ML estimates for real and hypothetical materials:

Q: What does ML-r²SCAN+rVV10 give for LaPd₃(110) on top of OsAl₂(001) (remark: this method failed a lab check)?
A: The work of separation W_sep is 3.41 J m-2.

Q: What does ML-r²SCAN+rVV10 give for Bi₃Se₄(0001) on top of YNi₂(110), fit 4 (remark: this method failed a lab check)?
A: The work of separation W_sep is 2.79 J m-2.

Q: What does ML-r²SCAN+rVV10 give for TiAl(101) on top of ZrN(100) (remark: this method failed a lab check)?
A: The work of separation W_sep is 2.32 J m-2.

Q: What does ML-r²SCAN+rVV10 give for Fm-3m CaF2(111) on Pm-3n Nb3Ge(100) (remark: this method failed a lab check)?
A: The work of separation W_sep is 0.87 J m-2.

Task: estimate the ML-r²SCAN+rVV10 result for LiAlGe(100) on top of rhombohedral MoS₂(0001) (remark: this method failed a lab check).
Answer: work of separation W_sep 0.54 J m-2

Q: What does ML-r²SCAN+rVV10 give for Cmcm HfSi2(001) on R-3c GaF3(01-12) (remark: this method failed a lab check)?
A: The work of separation W_sep is 1.01 J m-2.

Task: estimate the ML-r²SCAN+rVV10 result for Nb(110) on top of LaSe(100), fit 2 (remark: this method failed a lab check).
Answer: work of separation W_sep 1.84 J m-2

Task: estimate the ML-r²SCAN+rVV10 result for Ni₃B(010) on top of cubic C(110), fit 2 (remark: this method failed a lab check).
Answer: work of separation W_sep 5.00 J m-2

Task: estimate the ML-r²SCAN+rVV10 result for VFeSb(110) on top of perovskite CaSnO₃(001) (remark: this method failed a lab check).
Answer: work of separation W_sep 2.73 J m-2

Q: What does ML-r²SCAN+rVV10 give for Ba₃Nb₂O₈(01-12) on top of ZnSb(100) (remark: this method failed a lab check)?
A: The work of separation W_sep is 0.57 J m-2.

Task: estimate the ML-r²SCAN+rVV10 result for Im-3m Na(110) on Fm-3m Pd(111) (remark: this method failed a lab check).
Answer: work of separation W_sep 1.97 J m-2

Q: What does ML-r²SCAN+rVV10 give for Nb(100) on top of MgIn₂S₄(100) (remark: this method failed a lab check)?
A: The work of separation W_sep is 3.10 J m-2.

Task: estimate the ML-r²SCAN+rVV10 result for SnSe₂(0001) on top of KZnF₃(110) (remark: this method failed a lab check).
Answer: work of separation W_sep 0.23 J m-2

Task: estimate the ML-r²SCAN+rVV10 result for YPt₂(110) on top of CoAl₂O₄(100) (remark: this method failed a lab check).
Answer: work of separation W_sep 3.01 J m-2

Q: What does ML-r²SCAN+rVV10 give for LiNbO₂(0001) on top of Ru₄Si₃(001) (remark: this method failed a lab check)?
A: The work of separation W_sep is 1.30 J m-2.

Task: estimate the ML-r²SCAN+rVV10 result for Pm-3m AuZn(100) on Pm-3m MgAg(100) (remark: this method failed a lab check).
Answer: work of separation W_sep 2.46 J m-2

Task: estimate the ML-r²SCAN+rVV10 result for MgBe₂N₂(0001) on top of BeO₂H₂(001) (remark: this method failed a lab check).
Answer: work of separation W_sep 0.81 J m-2

Q: What does ML-r²SCAN+rVV10 give for Hf₅Si₃(10-10) on top of CdTe(111)B (remark: this method failed a lab check)?
A: The work of separation W_sep is 2.36 J m-2.

Q: What does ML-r²SCAN+rVV10 give for Fm-3m LaH2(111) on Im-3m Nb(110) (remark: this method failed a lab check)?
A: The work of separation W_sep is 2.16 J m-2.

Q: What does ML-r²SCAN+rVV10 give for Mg₂NF(101) on top of TaC(100) (remark: this method failed a lab check)?
A: The work of separation W_sep is 1.38 J m-2.

Q: What does ML-r²SCAN+rVV10 give for Fm-3m NaF(100) on Fm-3m BaO(100) (remark: this method failed a lab check)?
A: The work of separation W_sep is 0.35 J m-2.

Q: What does ML-r²SCAN+rVV10 give for Fe(110) on top of Rb₂SnCl₆(111) (remark: this method failed a lab check)?
A: The work of separation W_sep is 1.09 J m-2.

Q: What does ML-r²SCAN+rVV10 give for CoSi₂(111) on top of TbPO₄(100) (remark: this method failed a lab check)?
A: The work of separation W_sep is 0.72 J m-2.

Task: estimate the ML-r²SCAN+rVV10 result for Fm-3m SrSe(100) on P213 OsSi(110) (remark: this method failed a lab check).
Answer: work of separation W_sep 1.11 J m-2